Values estimated by a neural network (not simulated directly):

[ML-HSE06+SOC] In0.125Ga0.875Sb/In0.625Al0.375As on In0.8125Ga0.1875As(110) (remark: this method failed a lab check): valence band offset of In0.125Ga0.875Sb with respect to In0.625Al0.375As = 1.0 eV
[ML-HSE06+SOC] AlxGa1−xAs (x = 0.375)/Al0.3125Ga0.6875As0.8125P0.1875 interface grown on GaAs(001) (remark: this method failed a lab check): valence band offset of Al0.375Ga0.625As with respect to Al0.3125Ga0.6875As0.8125P0.1875 = 0.0 eV
[ML-HSE06+SOC] Si0.125Ge0.84375Sn0.03125/ZnSe on GaAs(001) (remark: this method failed a lab check): valence band offset of Si0.125Ge0.84375Sn0.03125 with respect to ZnSe = 1.5 eV
[ML-HSE06+SOC] Zn0.0625Mg0.9375S/Si0.96875Ge0.03125 on Ge(110) (remark: this method failed a lab check): valence band offset of Zn0.0625Mg0.9375S with respect to Si0.96875Ge0.03125 = -2.2 eV
[ML-HSE06+SOC] AlAs0.25P0.75/In0.25Al0.625Ga0.125As on Zn0.6875Mg0.3125S(001) (remark: this method failed a lab check): valence band offset of AlAs0.25P0.75 with respect to In0.25Al0.625Ga0.125As = -0.8 eV
[ML-HSE06+SOC] Si/InxAl1−xP (x = 0.75) interface grown on GaAs0.125P0.875(001) (remark: this method failed a lab check): valence band offset of Si with respect to In0.75Al0.25P = 0.0 eV
[ML-HSE06+SOC] Si1−xGex (x = 0.25)/Si1−xGex (x = 0.9375) interface grown on Si0.5Ge0.5(001) (remark: this method failed a lab check): valence band offset of Si0.75Ge0.25 with respect to Si0.0625Ge0.9375 = -0.6 eV
[ML-HSE06+SOC] In0.3125Ga0.6875As0.25Sb0.75/In0.75Ga0.25As0.625P0.375 on GaSb(001) (remark: this method failed a lab check): valence band offset of In0.3125Ga0.6875As0.25Sb0.75 with respect to In0.75Ga0.25As0.625P0.375 = 0.5 eV
[ML-HSE06+SOC] Si/InxGa1−xAs (x = 0.0625) interface grown on GaAs(110) (remark: this method failed a lab check): valence band offset of Si with respect to In0.0625Ga0.9375As = -0.1 eV
[ML-HSE06+SOC] Al0.875Ga0.125As0.5625P0.4375/GaP1−xSbx (x = 0.5) interface grown on InP(110) (remark: this method failed a lab check): valence band offset of Al0.875Ga0.125As0.5625P0.4375 with respect to GaP0.5Sb0.5 = -0.8 eV
[ML-HSE06+SOC] InxGa1−xAs (x = 0.5625)/InxGa1−xAs (x = 0.1875) interface grown on GaSb(001) (remark: this method failed a lab check): valence band offset of In0.5625Ga0.4375As with respect to In0.1875Ga0.8125As = -0.1 eV
[ML-HSE06+SOC] Ge0.875Sn0.125/Al0.4375Ga0.5625As on Ge(110) (remark: this method failed a lab check): valence band offset of Ge0.875Sn0.125 with respect to Al0.4375Ga0.5625As = 1.1 eV
[ML-HSE06+SOC] GaAs0.5P0.375Sb0.125/In0.0625Ga0.9375P on GaP(001) (remark: this method failed a lab check): valence band offset of GaAs0.5P0.375Sb0.125 with respect to In0.0625Ga0.9375P = 0.7 eV
[ML-HSE06+SOC] Zn0.875Mg0.125S0.9375Te0.0625/In0.3125Al0.25Ga0.4375P interface grown on AlAs0.1875P0.8125(001) (remark: this method failed a lab check): valence band offset of Zn0.875Mg0.125S0.9375Te0.0625 with respect to In0.3125Al0.25Ga0.4375P = -0.7 eV
[ML-HSE06+SOC] CdxMg1−xS (x = 0.9375)/HgxZn1−xS (x = 0.125) interface grown on Cd0.125Mg0.875Se(001) (remark: this method failed a lab check): valence band offset of Cd0.9375Mg0.0625S with respect to Hg0.125Zn0.875S = -0.5 eV
[ML-HSE06+SOC] GaAs1−xPx (x = 0.0625)/In0.3125Ga0.6875As0.5P0.5 interface grown on GaAs(001) (remark: this method failed a lab check): valence band offset of GaAs0.9375P0.0625 with respect to In0.3125Ga0.6875As0.5P0.5 = 0.1 eV